Values estimated by a neural network for possibly hypothetical materials (not first-principles results):

When the AlGaN (Al content 31.25%)/In0.3125Al0.25Ga0.4375N interface grown on Al0.75Ga0.25N(0001) is calculated with ML-HSE06 with spin–orbit coupling (remark: this method failed a lab check), the electron barrier from the first layer into the second is -1.0 eV.
We ran ML-HSE06 with spin–orbit coupling on the ZnSeTe (Te content 50%)/AlAs interface grown on InP(001) (remark: this method failed a lab check) and found that its electron barrier from the first layer into the second is -0.2 eV.
We ran ML-HSE06 with spin–orbit coupling on the GaAs/In0.0625Al0.3125Ga0.625P interface grown on Si0.25Ge0.75(001) (remark: this method failed a lab check) and found that its electron barrier from the first layer into the second is 0.0 eV.
We ran ML-HSE06 with spin–orbit coupling on Al0.6875Ga0.3125As/In0.4375Al0.4375Ga0.125P on In0.25Ga0.75As(001) (remark: this method failed a lab check) and found that its electron barrier from the first layer into the second is -0.2 eV.
When the In0.1875Al0.125Ga0.6875As/CdMgS (Cd content 25%) interface grown on GaAs(001) is calculated with ML-HSE06 with spin–orbit coupling (remark: this method failed a lab check), the electron barrier from the first layer into the second is 0.2 eV.
When the Zn0.5Mg0.5S0.5Se0.25Te0.25/InGaP (In content 93.75%) interface grown on Ge(001) is calculated with ML-HSE06 with spin–orbit coupling (remark: this method failed a lab check), the electron barrier from the first layer into the second is -0.5 eV.
We ran ML-HSE06 with spin–orbit coupling on the InGaAs (In content 43.75%)/Al0.5Ga0.5As0.125Sb0.875 interface grown on AlAs0.25Sb0.75(001) (remark: this method failed a lab check) and found that its electron barrier from the first layer into the second is 1.2 eV.
We ran ML-HSE06 with spin–orbit coupling on the In0.8125Al0.125Ga0.0625P/InGaAs (In content 25%) interface grown on In0.3125Ga0.6875As(001) (remark: this method failed a lab check) and found that its electron barrier from the first layer into the second is -0.4 eV.